Estimates, from a fitted model

Columns: ML-estimated highest phonon frequency [cm⁻¹]; ML-estimated volume per atom [Å³]; ML-estimated enthalpy of formation [eV/atom]; ML-estimated coefficient of thermal conductivity [W m⁻¹ K⁻¹]; ML-estimated Debye temperature [K]
Cl10Cs2SeZn2: 360, 29.5, -1.4, 0.53, 153
LiOHf2: 530, 14.81, -1.5, 20, 330
Cu0.53Fe0.54Cr2.05O0.16Se3.84: 330, 19.38, -0.67, 1.9, 273
Rb2SCl6: 380, 27.2, -1.2, 0.8, 177
potassium rhenium fluoride (K2ReF9): 710, 15.25, -2.5, 1.0, 195
cesium chromium silver selenide (Cs3Cr2Ag9Se9): 260, 25.4, -0.54, 0.23, 143
GdCdB3H14: 2500, 10.50, -0.21, 2.0, 308
potassium antimonide (KSb3): 190, 35.9, -0.23, 1.2, 157
nickel cobalt fluoride (NiCo2F6): 530, 11.46, -2.3, 4.6, 436
NdSc3B4O12: 1300, 10.92, -3.4, 5.5, 572
CrSI: 370, 25.0, -0.75, 3.6, 219
S0.97O0.03: 650, 25.9, -0.05, 1.8, 181
cerium copper oxide (Ce2Cu2O5): 610, 12.66, -2.5, 3.0, 380
AuAsTe: 210, 24.6, -0.06, 1.6, 178
AgSb2 (space group Pa-3): 150, 25.2, 0.01, 17, 181
lead barium titanium oxide (Pb0.9Ba0.1TiO3): 750, 12.89, -2.6, 2.2, 319
KAuO5: 960, 15.76, -0.50, 1.7, 205
Sr2Zn(BO3)2 (space group C2/m, No. 12): 1300, 11.59, -2.9, 2.2, 408
K4ZnH2CN4: 2800, 16.01, -0.43, 1.4, 286
CdAsTe3: 220, 30.0, -0.18, 0.64, 166
hafnium niobium carbide (Hf0.95Nb0.05C0.96) (space group Fm-3m, No. 225): 540, 12.75, -1.1, 30, 557
iridium gallium carbide (IrGaC2): 1200, 11.99, 0.17, 21, 361
ErAgP4O12: 1300, 13.32, -2.5, 1.6, 397
Cs2CdC4N4 (space group Fd-3m): 1900, 26.9, -0.09, 1.5, 112